Predictions of a model fitted to DFT for materials that may not exist (not simulated directly).

With ML-r²SCAN, we obtain for monoclinic Cd₉In₃Sb₄Zr₄₈ (No. 12) a plasma energy ħω_p of 1.92 eV. Calculations on hexagonal Al₂BiCa₃In₃ (No. 189) with ML-r²SCAN yield a plasma energy ħω_p of 3.29 eV. With ML-r²SCAN, we obtain for orthorhombic Co₂GaLa₈PdZn₃ (No. 44) a plasma energy ħω_p of 2.14 eV. With ML-r²SCAN, we obtain for rhombohedral Cu₃Pt₃S₈ (No. 166) a plasma energy ħω_p of 1.71 eV. Calculations on tetragonal Ca₂Ge₃Ir₄Mn (No. 115) with ML-r²SCAN yield a plasma energy ħω_p of 2.37 eV. Calculations on tetragonal BaGeIn₂Ni (No. 128) with ML-r²SCAN yield a plasma energy ħω_p of 3.76 eV. Calculations on tetragonal GeNb₅Sb₂ (No. 140) with ML-r2SCAN+rVV10 yield a plasma energy ħω_p of 3.55 eV. Calculations on orthorhombic Mo₅Pd₆Zn (No. 71) with ML-r²SCAN yield a plasma energy ħω_p of 3.89 eV.